Compound; Symmetry; Functional; Remark; Result
film of NbH2 on GaSb(001); -; ML-r2SCAN with HSE06 band edges; this method failed a lab check; n-type Schottky barrier height 0.30 eV
triclinic CdSi2Ag4HgSe2S6; #2; ML-r²SCAN; without LO-TO splitting; highest phonon wavenumber at q = 0 (without LO–TO splitting) 526 cm-1